Estimated by a model fitted to DFT

| Compound | Symmetry | System | Functional | Remark | Result |
|---|---|---|---|---|---|
| magnesium oxide | - | defect pair of a Fe atom occupying a Mg lattice site and the C interstitial | surrogate DFT-HSE06 | - | binding energy (positive if they attract) (Fe_Mg(0) + C_i(-1) → Fe_Mg–C_i(-1)) 1.45 eV |
| β-silicon nitride | P63/m, hexagonal | defect pair of a Ca atom occupying a Si lattice site and a Sn atom occupying a Si lattice site | surrogate DFT-HSE06 | shallow levels aren't counted | transition level above valence band (-1/-2) 1.96 eV |
| α-alumina | - | defect pair of a Li atom occupying an Al lattice site and a Zn atom occupying an Al lattice site | ML-estimated DFT-HSE06 | - | binding energy (positive if they attract) (Li_Al(0) + Zn_Al(0) → Li_Al–Zn_Al(0)) 0.54 eV |
| h-BN | P63/mmc | Al on B's site next to P on N's site | estimated DFT-HSE06 | shallow levels aren't counted | transition level below conduction band (+1/0) 4.39 eV |
| cubic ceria | - | defect pair of a Ca atom occupying a Ce lattice site and a P atom occupying an O lattice site | ML-estimated DFT-HSE06 | - | binding energy (positive if they attract) (between neutral defects) 3.4 eV |
| anatase titanium dioxide | I41/amd, tetragonal | As diffusing interstitially, +1 charge state | surrogate DFT-r2SCAN | - | migration barrier 1.06 eV |
| ferroelectric orthorhombic hafnium oxide | - | defect pair of a vacant Hf site and the K interstitial | surrogate DFT-HSE06 | - | binding energy (positive if they attract) (Fermi level at mid-gap) 2.89 eV |
| wurtzite GaN | P63mc | Cu on Ga's site next to Mg on Ga's site | estimated DFT-HSE06 | shallow levels aren't counted | transition level above valence band (-1/-2) 1.12 eV |
| 3C-silicon carbide | F-43m, cubic | vanadium diffusing interstitially, +3 charge state | ML-DFT-r2SCAN | - | migration barrier 3.01 eV |
| bixbyite scandium oxide | Ia-3, cubic | Pt diffusing interstitially, +2 charge state | estimated DFT-r2SCAN | - | migration barrier 1.87 eV |
| alpha-quartz silica | - | defect pair of a Mg atom occupying a Si lattice site and the Cu interstitial | estimated DFT-HSE06 | - | binding energy (positive if they attract) (Mg_Si(0) + Cu_i(+2) → Mg_Si–Cu_i(+2)) 1.98 eV |
| beta-gallium oxide | C2/m, monoclinic | defect pair of a C atom occupying an O lattice site and a vacant Ga site | ML-predicted DFT-HSE06 | shallow levels aren't counted | transition level above valence band (+5/+4) 1.5 eV |